Surrogate-model predictions

Crystal & Theory & Remark & Result \\
\hline
bismuth ruthenate (111)/palladium(111) interface & ML-r2SCAN+rVV10 & - & work of separation (WoS) 2.12 J/m^2 \\
silica(101) (P41212)/tellurium trioxide (0001) interface & ML-r2SCAN+rVV10 & - & work of separation (WoS) 2.8 J/m^2 \\
P63/mmc AlTi4N3(0001) on P-3m1 HfS2(0001) & ML-r2SCAN+rVV10 & this method failed a lab check: work of separation & work of separation (WoS) 2.38 J/m^2 \\
magnesium(10-11)/thallium(10-10) interface & ML-r2SCAN+rVV10 & - & work of separation (WoS) 1.1 J/m^2 \\
osmium(0001) coating on calcium tungstate (112) (scheelite structure) & ML-r2SCAN+rVV10 & this method failed a lab check: a work of adhesion's change between two substrates & interfacial cleavage energy 0.89 J/m^2 \\
vanadium aluminum carbide (0001)/bismuth oxyselenide (103) interface & ML-r2SCAN+rVV10 & this method failed a lab check: work of separation & work of separation (WoS) 3.4 J/m^2 \\
SrMg(110)/aluminum fluoride (10-14) interface & ML-r2SCAN+rVV10 & this method failed a lab check: work of separation & work of separation (WoS) 1.06 J/m^2 \\
P4/mmm K2PdCl4(111) on P63mc AlN(10-10) & ML-r2SCAN+rVV10 & - & work of separation (WoS) 0.57 J/m^2 \\
TiRe(100)/scandium trialuminide (111) interface & ML-r2SCAN+rVV10 & - & work of separation (WoS) 4.19 J/m^2 \\
calcium hydride bromide (001)/thallium bromide (110) interface & ML-r2SCAN+rVV10 & - & work of separation (WoS) 0.24 J/m^2 \\
molybdenum phosphide (0001)/NdRhO3(011) interface & ML-r2SCAN+rVV10 & this method failed a lab check: work of separation & work of separation (WoS) 3.56 J/m^2 \\
Al3Sc(111) coating on Si-terminated trimolybdenum silicide (110) (A15 structure) & ML-r2SCAN+rVV10 & this method has passed no lab check, and failed one on pairs that react & interfacial cleavage energy 2.74 J/m^2 \\
nickel monoboride (010)/AuSn4(010) interface & ML-r2SCAN+rVV10 & - & work of separation (WoS) 1.59 J/m^2 \\
Zr5Al3C(0001)/Ti2InN(0001) interface & ML-r2SCAN+rVV10 & - & work of separation (WoS) 4.05 J/m^2 \\
I4/mcm Zr2Ni(101) on P4/mmm BaNb4O6(001) & ML-r2SCAN+rVV10 & - & work of separation (WoS) 2.56 J/m^2 \\
Fd-3m LaRh2(110) on R-3c LaCuO3(10-14) & ML-r2SCAN+rVV10 & - & work of separation (WoS) 3.97 J/m^2 \\
dirhodium phosphide (111)/Sb2Te2Se(0001) interface & ML-r2SCAN+rVV10 & this method failed a lab check: work of separation & work of separation (WoS) 1.01 J/m^2 \\
AgMg(110) coating on yttrium disilicate (110) (thortveitite structure) & ML-r2SCAN+rVV10 & this method failed a lab check: a work of adhesion's change between two substrates & interfacial cleavage energy 1.05 J/m^2 \\
Pnma Co2Si(101) on P63/m Sr3GaN3(10-11) & ML-r2SCAN+rVV10 & this method failed a lab check: work of separation & work of separation (WoS) 1.61 J/m^2 \\
rhodium(111) coating on titanium dioxide (110) (brookite structure) & ML-r2SCAN+rVV10 & this method failed a lab check: a work of adhesion's change between two substrates & interfacial cleavage energy 1.23 J/m^2 \\
molybdenum mononitride (10-11)/vanadium aluminum carbide (0001) interface & ML-r2SCAN+rVV10 & - & work of separation (WoS) 4.86 J/m^2 \\
C2 BaTi2O5(10-1) on P4mm BaTiO3(210) & ML-r2SCAN+rVV10 & - & work of separation (WoS) 1.94 J/m^2 \\
palladium monosilicide (111)/HfRu(110) interface & ML-r2SCAN+rVV10 & - & work of separation (WoS) 3.9 J/m^2 \\
molybdenum mononitride (11-20)/gallium(001) interface & ML-r2SCAN+rVV10 & - & work of separation (WoS) 2.31 J/m^2 \\